Machine-learning estimates, not calculations

{"compound": "β-SiC", "system": "nearest-neighbour pair of S at a site normally held by C and the Ge_C substitutional defect", "method": "ML-predicted HSE06", "neutral complex dissociation energy [eV]": -0.11}
{"compound": "zinc-blende InP", "system": "Na-on-In substitution and Be substituting for In side by side", "method": "surrogate HSE06", "association energy for Be_In(-1) + Na_In(0) + h⁺ → Be_In–Na_In(0) [eV]": 0.63}
{"compound": "wurtzite AlN", "system": "complex of carbon substituting for nitrogen and an extra, interstitial chlorine atom", "method": "ML-estimated HSE06", "fixed-charge binding energy for C_N(+3) + Cl_i(+1) → C_N–Cl_i(+4) [eV]": 1.13}
{"compound": "β-Si3N4", "system": "Na_Si-P_Si pair", "method": "ML-predicted HSE06", "fixed-charge binding energy for Na_Si(-3) + P_Si(+1) → Na_Si–P_Si(-2) [eV]": 2.2}
{"compound": "cubic AlAs", "system": "La_Al-H_i complex", "method": "surrogate HSE06", "binding energy (positive if they attract) (Fermi level at the conduction band's bottom) [eV]": 0.27}
{"compound": "β-Ga2O3", "system": "N atom at an interstitial site beside Fe replacing a Ga atom", "method": "estimated HSE06", "energy gain upon Fe_Ga(0) + N_i(0) → Fe_Ga–N_i(0) [eV]": 0.28}
{"compound": "bulk 2H-MoS2", "system": "La substituting for Mo with Se at a site normally held by S as its nearest neighbour", "method": "estimated HSE06", "binding energy (positive if they attract) (La_Mo(0) + Se_S(0) → La_Mo–Se_S(0)) [eV]": 0.03}
{"compound": "alpha-quartz GeO2", "space_group": "P3121", "system": "C on O's site next to interstitial Cl", "method": "ML-predicted HSE06", "reaction energy gain for C_O(0) + Cl_i(-1) → C_O–Cl_i(-1) [eV]": 1.81}
{"compound": "zinc-blende GaAs", "system": "H_i interstitial beside fluorine replacing an arsenic atom", "method": "ML-predicted HSE06", "binding energy (positive if they attract) (F_As(0) + H_i(+1) → F_As–H_i(+1)) [eV]": 1.96}
{"compound": "orthorhombic Si2N2O", "system": "La on Si's site next to O on N's site", "method": "estimated HSE06", "complex binding energy for total charge 0 [eV]": 2.45}
{"compound": "zinc-blende GaP", "space_group": "F-43m", "system": "Si atom occupying a Ga site next to interstitial Mn", "method": "ML-predicted HSE06", "E_B (neutral) [eV]": 0.6}
{"compound": "Si-I", "system": "Ag occupying one Si site immediately neighbouring a single Sn atom replacing Si", "method": "estimated HSE06", "binding energy (positive if they attract) (Ag_Si(+1) + Sn_Si(0) → Ag_Si–Sn_Si(+1)) [eV]": 0.34}
{"compound": "diamond", "system": "Al on C's site next to Cl on C's site", "method": "estimated HSE06", "neutral complex dissociation energy [eV]": 5.12}
{"compound": "HfZrO4", "space_group": "Pc", "system": "phosphorus atom occupying an oxygen site paired with phosphorus substituting for zirconium, an ordered alloy", "method": "ML-HSE06", "binding energy associated with P_O(-1) + P_Zr(-3) → P_O–P_Zr(-4) [eV]": 0.59}
{"compound": "C-type Y2O3", "system": "substitutional indium on the yttrium sublattice next to sodium on the yttrium site", "method": "estimated HSE06", "complex binding energy for total charge 0 [eV]": 0.43}
{"compound": "α-Al2O3", "system": "one Ga atom in place of a host Al atom with the As_O substitutional defect as its nearest neighbour", "method": "estimated HSE06", "energy gain upon As_O(-1) + Ga_Al(-2) → As_O–Ga_Al(-3) [eV]": 0.05}
{"compound": "hexagonal La2O3", "system": "one C atom in place of a host La atom and N occupying one O site on neighbouring sites", "method": "surrogate HSE06", "defect-pair binding energy for C_La(+1) + N_O(+2) → C_La–N_O(+3) [eV]": 1.55}
{"compound": "monoclinic ZrO2", "system": "substitutional Mg on the Zr sublattice beside substitutional Ba on the Zr sublattice", "method": "ML-predicted HSE06", "binding energy (attraction positive) for Ba_Zr(0) + Mg_Zr(-2) → Ba_Zr–Mg_Zr(-2) [eV]": 1.54}
{"compound": "bixbyite In2O3", "system": "complex of Ge occupying one In site and a single Nb atom replacing In at nearest-neighbour separation", "method": "ML-HSE06", "Fermi-level-dependent binding energy at the conduction band's bottom [eV]": -0.48}
{"compound": "monoclinic HfO2", "system": "nearest-neighbor pair of interstitial Na and C on the O site", "method": "estimated HSE06", "complex binding energy, C_O(+1) + Na_i(+1) → C_O–Na_i(+2) [eV]": 0}
{"compound": "romarchite (SnO)", "system": "complex of a Ge_Sn substitution and lutetium substituting for tin", "method": "estimated HSE06", "complex binding energy for total charge -1 [eV]": 0.07}
{"compound": "wurtzite GaN", "system": "Si on Ga's site next to interstitial Li", "method": "ML-predicted HSE06", "Fermi-level-dependent binding energy at mid-gap [eV]": -0.5}
{"compound": "zinc-blende BAs", "system": "complex of a single As atom replacing B and Lu substituting for B at nearest-neighbour separation", "method": "surrogate HSE06", "binding energy (positive if they attract) (between neutral defects) [eV]": 0.1}
{"compound": "zinc-blende SiGe", "space_group": "F-43m", "system": "platinum at a silicon site paired with a V_Si vacancy, an ordered alloy", "method": "estimated HSE06", "binding energy (positive if they attract) (Pt_Si(0) + v_Si(0) → Pt_Si–v_Si(0)) [eV]": 0.82}
{"compound": "rutile SnO2", "system": "Mg_Sn-V_Sn complex", "method": "surrogate HSE06", "binding energy of the neutral pair [eV]": 2.12}
{"compound": "rhombohedral LaAlO3", "space_group": "R-3c", "system": "Ge on the Al site paired with Mg in place of one Al atom", "method": "ML-estimated HSE06", "binding energy in the neutral charge state [eV]": 4.9}
{"compound": "anatase TiO2", "space_group": "I41/amd", "system": "La on Ti's site next to N on O's site", "method": "estimated HSE06", "equilibrium binding energy at mid-gap [eV]": 0.59}
{"compound": "h-BN", "space_group": "P63/mmc", "system": "nearest-neighbor pair of a hydrogen atom at an interstitial site and substitutional indium on the boron sublattice", "method": "ML-estimated HSE06", "binding energy with pair and constituents neutral [eV]": 1.52}
{"compound": "B4 ZnO", "system": "complex of C occupying one Zn site and one As atom in place of a host Zn atom at nearest-neighbour separation", "method": "ML-estimated HSE06", "binding energy of the pair in charge state +1 [eV]": 1.13}
{"compound": "CaF2", "space_group": "Fm-3m, #225", "system": "defect pair of a native F interstitial and vanadium in an interstitial position", "method": "estimated HSE06", "binding energy E_b for F_i (q = -1) + vanadium_i (q = -1) -> (F_i-vanadium_i) (q = -2) (> 0 is attractive) [eV]": -0.24}
{"compound": "bulk 2H-WSe2", "system": "Al_W-Li_W complex", "method": "ML-HSE06", "binding energy associated with Al_W(-1) + Li_W(-1) → Al_W–Li_W(-2) [eV]": 0.79}
{"compound": "α-quartz SiO2", "system": "first-neighbour pair formed by Li at a site normally held by Si and Lu occupying one Si site", "method": "ML-estimated HSE06", "binding energy at E_F = mid-gap [eV]": 0.92}